{"formula": "ThV2Co", "sg": "#63", "xc": "ML-r²SCAN", "plasma energy [eV]": 3.03}
{"formula": "NaSrAl12Ga4", "sg": "#139", "xc": "ML-r²SCAN", "plasma energy [eV]": 5.61}
{"formula": "In3Ge2Bi", "sg": "P-3m1", "xc": "ML-r²SCAN", "plasma energy [eV]": 6.64}
{"formula": "TiZrSn", "sg": "#194", "xc": "ML-r²SCAN", "plasma energy [eV]": 2.42}
{"formula": "BiTaSe4", "sg": "#8", "xc": "ML-r²SCAN+rVV10", "plasma energy [eV]": 0.53}
{"formula": "ZrTe2Se", "sg": "#38", "xc": "ML-r²SCAN", "plasma energy [eV]": 3.96}
{"formula": "ZrGa2La", "sg": "#119", "xc": "ML-r²SCAN", "plasma energy [eV]": 3.12}
{"formula": "HfZn6Ag8Ir5", "sg": "#123", "xc": "ML-r²SCAN", "plasma energy [eV]": 4.66}
{"formula": "Sc2ZrWRu4", "sg": "R-3m", "xc": "ML-r²SCAN", "plasma energy [eV]": 3.96}
{"formula": "LiNi14Ge", "sg": "#123", "xc": "ML-r²SCAN", "plasma energy [eV]": 4.30}
{"formula": "LaNiGaAl", "sg": "#216", "xc": "ML-r²SCAN", "plasma energy [eV]": 5.07}
{"formula": "Ta2MnNb5Si2", "sg": "#71", "xc": "ML-r²SCAN", "plasma energy [eV]": 2.70}
{"formula": "SrSc2Pd", "sg": "#123", "xc": "ML-r²SCAN", "plasma energy [eV]": 3.27}
{"formula": "Sc2MnNi3Ga4", "sg": "#115", "xc": "ML-r²SCAN", "plasma energy [eV]": 3.48}
{"formula": "Ba3Hf4Ti3Zn8", "sg": "I-43m", "xc": "ML-r²SCAN", "plasma energy [eV]": 1.68}
{"formula": "YNiRhGe2", "sg": "#119", "xc": "ML-r²SCAN", "plasma energy [eV]": 4.22}
{"formula": "Pd4Si2H", "sg": "#65", "xc": "ML-r²SCAN", "plasma energy [eV]": 5.20}
{"formula": "ScTiNi4", "sg": "#216", "xc": "ML-r²SCAN", "plasma energy [eV]": 3.19}
{"formula": "La4Fe3Ag", "sg": "Pmm2", "xc": "ML-r²SCAN", "plasma energy [eV]": 2.00}
{"formula": "Ni5PtGa2", "sg": "Cmmm", "xc": "ML-r²SCAN", "plasma energy [eV]": 3.39}
{"formula": "KAgBiO4", "sg": "I4/mcm", "xc": "an ML model of the bands' velocities (r²SCAN, with PBEsol's spin-orbit correction)", "Drude plasma frequency calculated with r2SCAN [eV]": 2.27}
{"formula": "Ho2Te3C2", "sg": "#12", "xc": "ML-r²SCAN+rVV10", "plasma energy [eV]": 2.22}
{"formula": "Al8Zn24Ni3Ir2", "sg": "#121", "xc": "ML-r²SCAN", "plasma energy [eV]": 3.41}
{"formula": "MgNiO", "sg": "#164", "xc": "ML-r²SCAN", "plasma energy [eV]": 2.75}